Predictions of a model fitted to DFT for known or invented materials

We ran ML-r2SCAN meta-GGA on Au6FeBi (P4/mmm) and found that its sunlight absorbed by an opaque piece is 31.1 %. When Sr5CaAu6 (No. 149) is calculated with ML-r2SCAN meta-GGA, the sunlight absorbed by an opaque piece is 36.4 %. We ran ML-r2SCAN meta-GGA on Ba2AgAu3Cr4 (P-4m2) and found that its sunlight absorbed by an opaque piece is 47.2 %. When BaLaPt2Bi4 (No. 38) is calculated with ML-r2SCAN meta-GGA, the sunlight absorbed by an opaque piece is 45.4 %. We ran ML-r2SCAN meta-GGA on FeNiZn (I4mm) and found that its sunlight absorbed by an opaque piece is 36.5 %. We ran ML-r2SCAN meta-GGA on TbPt4In (No. 216) and found that its sunlight absorbed by an opaque piece is 41.2 %. We ran ML-r2SCAN meta-GGA on RhHg3 (No. 221) and found that its sunlight absorbed by an opaque piece is 41.9 %. When Sc2TiGa2 (P4/mbm) is calculated with ML-r2SCAN meta-GGA, the sunlight absorbed by an opaque piece is 46.8 %. When Li2CaCu15Sn6 (No. 71) is calculated with ML-r2SCAN meta-GGA, the sunlight absorbed by an opaque piece is 30.9 %. We ran ML-r2SCAN meta-GGA on BaLaSi3 (No. 63) and found that its sunlight absorbed by an opaque piece is 48.8 %. When Ba3Y2Cu3 (No. 71) is calculated with ML-r2SCAN meta-GGA, the sunlight absorbed by an opaque piece is 45.6 %. We ran ML-r2SCAN meta-GGA on Y2BaSn2 (No. 127) and found that its sunlight absorbed by an opaque piece is 53.1 %.